Compound	Space group	Case	Method	Remark	Result
ZnxCd1−xSe (x = 0.3125)/In0.375Al0.625As0.4375Sb0.5625 heterojunction (substrate: GaSb(001))	-	-	ML-HSE06+SOC	this method failed a lab check	conduction band discontinuity ΔEc (positive if higher in the second layer) 0.74 eV
monoclinic Fe2Sb5O15	Pc	-	ML-r²SCAN+U	-	predicted bandgap 0.80 eV
TiSi (210) with an Au (111) overlayer	-	-	ML-r²SCAN+rVV10	this method failed a lab check	interfacial cleavage energy 2.51 J/m²
triclinic Ra(AsF6)F	P-1	scandium on the fluorine site (ScF)	ML-HSE	further charges may be stable	(+1/0) charge transition level above the VBM 4.10 eV
Pm-3m LaPb3(111) on Fd-3m Ca2Ta2O7(100)	-	-	ML-r²SCAN+rVV10	this method failed a lab check	work of separation (WoS) 1.00 J/m²
tetragonal Y4In2AsBrN4	P4/m	-	ML-r²SCAN+rVV10	-	predicted bandgap 0.29 eV
orthorhombic intermetallic Ru5Au6 (112)	Immm	-	ML-RPBE	-	work function 4.85 eV
rhombohedral PbInTeI	R3m	-	ML-HSE	-	predicted bandgap 0.86 eV
BaMg2As2 (0001) [P-3m1]/BeO (10-10) [P6_3mc] heterojunction	-	-	ML-r²SCAN+rVV10 with HSE06 band edges	-	valence band discontinuity ΔEv (positive if higher in the film) 4.53 eV
GaAs1−xSbx (x = 0.9375)/In0.125Al0.75Ga0.125As0.1875Sb0.8125 heterojunction (substrate: AlSb(001))	-	-	ML-HSE06+SOC	this method failed a lab check	valence band discontinuity ΔEv (positive if higher in the first layer) 0.42 eV
monoclinic ZnVGeO5	P2_1/c	neutral oxygen vacancy (Vac_{O}), O-rich limit	ML-r²SCAN+U	-	E_form 3.57 eV
ZnIn2Se4	P-42m	-	ML-r²SCAN+rVV10, quasi-harmonic to first order	-	αV/3 at 300 K (r2SCAN) 7.6 ppm/K